These calculated values have been blurred a little, so none is exact

α-quartz SiO2 (space group P3221), Zr on Si's site next to a vacancy of Si by approximate HSE06 (remark: Zr_Si–v_Si can rearrange into a lower defect) -> fixed-charge binding energy for Zr_Si(0) + v_Si(0) → Zr_Si–v_Si(0) 2.39 eV
theta-Al2O3, Si on Al's site next to Si on Al's site by approximate HSE06 -> energy lowering upon pairing, Si_Al(-1) + Si_Al(-1) → Si_Al–Si_Al(-2) 1.82 eV